# Properties predicted by machine learning (not calculations)

[ML-r2SCAN meta-GGA] Li14ScTa4AlO20 in P1: B0 = 109 GPa
[ML-r2SCAN meta-GGA] Bi2Ti2ZrMg in I-42d: B0 = 79 GPa